Estimates for ideal, clean interfaces

estimated r²SCAN+rVV10 run on HoTl (111) [Pm-3m]/WSi2 (110) [I4/mmm] finished: ideal work of separation (W_sep) = 2.69 J/m2
estimated r²SCAN+rVV10 run on TiSi2 (010) [Fddd]/Si2CN4 (100) [Aea2] (remark: this method failed a lab check: work of separation) finished: ideal work of separation (W_sep) = 1.43 J/m2
estimated r²SCAN+rVV10 run on BeSe (110) [F-43m]/LaYO3 (001) [Pnma] finished: ideal work of separation (W_sep) = 1.59 J/m2
estimated r²SCAN+rVV10 run on Cu3Au (100) [Pm-3m]/HoTl (100) [Pm-3m] finished: ideal work of separation (W_sep) = 3.17 J/m2
estimated r²SCAN+rVV10 run on F-43m CdTe(110) on F-43m TiNiSn(110) finished: ideal work of separation (W_sep) = 1.4 J/m2
estimated r²SCAN+rVV10 run on BaSnO3 (110) [Pm-3m]/BaMgF4 (010) [Cmc21] finished: ideal work of separation (W_sep) = 1 J/m2
estimated r²SCAN+rVV10 run on Cmcm TiSi2(010) on Fm-3m KCl(100) (remark: this method failed a lab check: work of separation) finished: ideal work of separation (W_sep) = 0.4 J/m2
estimated r²SCAN+rVV10 run on TaN (11-20) [P-6m2]/Co2MnSi (111) [Fm-3m] finished: ideal work of separation (W_sep) = 3.84 J/m2
estimated r²SCAN+rVV10 run on P-3m1 MgI2(0001) on R-3m Bi2GeTe4(0001) finished: ideal work of separation (W_sep) = 0.21 J/m2
estimated r²SCAN+rVV10 run on Ta2AlC (0001) [P63/mmc]/Ni2B (110) [I4/mcm] finished: ideal work of separation (W_sep) = 5.37 J/m2
estimated r²SCAN+rVV10 run on Mg (0001) [P63/mmc]/ZnSe (111)B [F-43m] (remark: this method failed a lab check: work of separation) finished: ideal work of separation (W_sep) = 0.99 J/m2
estimated r²SCAN+rVV10 run on Cr2AlC (0001) [P63/mmc]/Ta (110) [Im-3m] finished: ideal work of separation (W_sep) = 5.55 J/m2
estimated r²SCAN+rVV10 run on CrB4 (100) [Pnnm]/FeSi (100) [P213] (remark: this method failed a lab check: work of separation) finished: ideal work of separation (W_sep) = 4.4 J/m2
estimated r²SCAN+rVV10 run on MoC (10-11) [P-6m2]/PdTe (0001) [P63/mmc] finished: ideal work of separation (W_sep) = 2.96 J/m2
estimated r²SCAN+rVV10 run on La2SiO5 (100) [P21/c]/NaF (100) [Fm-3m] finished: ideal work of separation (W_sep) = 0.74 J/m2
estimated r²SCAN+rVV10 run on P63/mmc Mg(10-11) on Fm-3m YH2(111) finished: ideal work of separation (W_sep) = 1.18 J/m2
estimated r²SCAN+rVV10 run on HfRu (110) [Pm-3m]/SrMg (100) [Pm-3m] finished: ideal work of separation (W_sep) = 2.38 J/m2
estimated r²SCAN+rVV10 run on Y4C5 (100) [Pbam]/CrSb (10-10) [P63/mmc] finished: ideal work of separation (W_sep) = 1.24 J/m2
estimated r²SCAN+rVV10 run on Zr5Ge3 (0001) [P63/mcm]/Cu (100) [Fm-3m] finished: ideal work of separation (W_sep) = 3.05 J/m2
estimated r²SCAN+rVV10 run on P6/mmm YSi2(10-11) on R-3m B6P(01-12) (remark: this method failed a lab check: work of separation) finished: ideal work of separation (W_sep) = 2.23 J/m2
estimated r²SCAN+rVV10 run on P4/mmm NbRu(110) on Fddd TiGe2(001) finished: ideal work of separation (W_sep) = 3.93 J/m2
estimated r²SCAN+rVV10 run on Cs (111) [Im-3m]/CuI (111)A [F-43m] (remark: this method failed a lab check: work of separation) finished: ideal work of separation (W_sep) = 0.91 J/m2
estimated r²SCAN+rVV10 run on TiSe2 (0001) [P-3m1]/ScVO4 (100) [I41/amd] (remark: this method failed a lab check: work of separation) finished: ideal work of separation (W_sep) = 0.32 J/m2
estimated r²SCAN+rVV10 run on MgI2 (0001) [P-3m1]/KErS2 (0001) [R-3m] finished: ideal work of separation (W_sep) = 0.19 J/m2